Task: estimate the ML-r2SCAN+rVV10 result for tetragonal Cl33 Hg2 Rb9 Sb6 Tl2 (P4mm).
Answer: formation enthalpy -1.53 eV atom⁻¹

Task: estimate the ML-r2SCAN+rVV10 result for monoclinic Ba2 S2 Si1 Te2 (P21/m).
Answer: formation enthalpy -1.62 eV atom⁻¹